ML-r2SCAN+U predicts that orthorhombic GdLa2O4 [Pmn2_1, orthorhombic] has an ω_max of 541 1/cm. ML-r2SCAN meta-GGA gives Cu2HgGeS4 [C2] a single-crystal elastic constant C44 of 34 GPa. ML-r2SCAN meta-GGA gives monoclinic SnSbF5 [Cc, monoclinic] a single-crystal elastic constant C11 of 31 GPa. ML-r2SCAN meta-GGA gives orthorhombic Ta5Ni2Ca [Immm, orthorhombic] a real part of the dielectric constant at a wavelength of 633 nm of -2. ML-r2SCAN meta-GGA gives monoclinic Fe2Y4O9 [P2_1/c, monoclinic] a hole DOS effective mass of 13 m0. ML-r2SCAN+rVV10 gives monoclinic Zr6AsP2Te3 [C2/m, monoclinic] a ρλ product along the least favorable axis of 74 ×10⁻¹⁶ Ω m². ML-r2SCAN meta-GGA gives tetragonal Fe2Mn [I4/mmm, tetragonal] a min. plasma freq. of 2.0 eV. ML-r2SCAN meta-GGA gives NdCo2Ga [Pma2] a ρλ product along the least favorable axis of 42 ×10⁻¹⁶ Ω m².